A machine-learned model estimated all of the following values to approximate the stated functional; they are not calculations or measurements. Some random noise has been added.

For the pairing energy (isolated neutral defects minus neutral pair, positive if bound) of the 1NN complex of O occupying one As site with the Ag_Ga substitutional defect in GaAs, ML-predicted HSE06 yields 1.82 eV.
Entry for monolayer WS2 with the Pd adatom sitting right next to the H adatom: ML-predicted HSE06 pair stabilization energy (energy saved by combining two neutral defects into a neutral complex) = 1.3 eV.
In the case of HfSiO4 with a single Ru atom replacing Hf sitting right next to a vacancy left by a missing O atom, the neutral-state binding energy from ML-predicted HSE06 is 3.6 eV.
The neutral-pair binding energy that ML-predicted HSE06 assigns to Sc2O3 (Ia-3) with Cu at an interstitial site sitting right next to the Mn_i defect is about 0.27 eV.
With exchange and correlation described by ML-predicted HSE06, the binding energy (energy released when two neutral defects form a neutral pair) for 4H-SiC with one O atom in place of a host C atom sitting right next to substitutional Nb on the Si site is about 1.57 eV.
The short answer is that the ML-predicted HSE06 neutral-pair binding energy for Bi occupying one N site and C occupying one N site on neighbouring sites in Si2N2O (Cmc21) is 1.6 eV.
With ML-predicted HSE06, the binding energy (separated minus paired, all defects neutral) for the nearest-neighbour pair of an extra Cr atom between lattice sites and the Zn_In substitutional defect in zinc-blende InP is about 1.8 eV.
Question: For the Au interstitial next to substitutional Br on the O site in monoclinic HfO2, what is the binding energy (drop in energy from two distant neutral defects to one neutral pair) in ML-predicted HSE06? Answer: 3.0 eV.
For reference, the ML-predicted HSE06 defect-pair binding energy (all species neutral, positive for attraction) for an empty La lattice site immediately neighbouring the Ti-on-La substitution in LaAlO3 is 4.1 eV.
Entry for interstitial H and Pd substituting for B on neighbouring sites in bulk hexagonal BN: ML-predicted HSE06 association energy (energy released on pairing, with all species neutral) = 2.8 eV.
The entry for Te occupying one O site as a nearest neighbour of a single As atom replacing O in SnO2 (P42/mnm) records the ML-predicted HSE06 pair stabilization energy (energy saved by combining two neutral defects into a neutral complex) as 1.4 eV.
The table lists the ML-predicted HSE06 binding energy (drop in energy from two distant neutral defects to one neutral pair) for the Zr_i defect and the Sb_Cd substitutional defect on neighbouring sites in CdTe as 1.8 eV.
